# Output of a DFT surrogate for possibly hypothetical materials

When MgGa4NiAl2 in R-3m is calculated with ML-r²SCAN, the interband ε2 (1.5 eV) is 38.1. We ran ML-r²SCAN+U on MnGaTaO₆ in P4₂nm and found that its electron mass (along c) is 1.16 m_e. When KTc(GeO₄)₂ in R-3 is calculated with ML-r²SCAN shifted to the HSE06 gap, the refractive index at 589 nm (across c) is 2.31. We ran ML-r²SCAN on HfTaO₄F in P222₁ and found that its elastic constant (C33) is 326 GPa.